Machine-learning estimates, not calculations

Task: estimate the ML-estimated HSE06 result for Mg replacing a Hf atom paired with a Co_i interstitial in HfO2 [Pca21] (remark: shallow levels aren't counted).
Answer: energy of the 0/-1 transition below the conduction band bottom 2.66 eV